These calculated values have been blurred a little, so none is exact

formula	space group	case	method	result
m-HfO2	-	complex of a H interstitial defect and a C atom occupying an O lattice site	approximate DFT-HSE06	E_bind (C_O′′ + H_i′ -> (C_O–H_i)′′′, > 0 is attractive) -0.28 eV
4H-SiC	P63mc	Ga on Si's site next to P on Si's site	approximate DFT-HSE06	E_bind (neutral pair from neutral constituents, > 0 is attractive) 3.39 eV